| compound | space group | system | method | remark | result |
|---|---|---|---|---|---|
| TiHf2N4 | Pnma | neutral N vacancy, N-rich | ML-r2SCAN | - | E_f 2.46 eV |
| β-(Al0.625Ga0.375)2O3/β-Ga2O3 heterostructure (substrate: β-Al1.25In0.25Ga0.5O3(−201)) | - | - | an ML model of a dielectric-dependent hybrid + spin-orbit coupling | this method failed a lab check | barrier height for holes going from β-Al1.25Ga0.75O3 to β-Ga2O3 -0.30 eV |